Yb0.08Sc0.92BO3 | ML-estimated room-temperature thermal conductivity | 0.37 W/(cm K)
Li₀.₉₉Mn₀.₂₆Ni₀.₇₄O₂ | ML-estimated linear thermal expansion coefficient | 16.1 ppm/K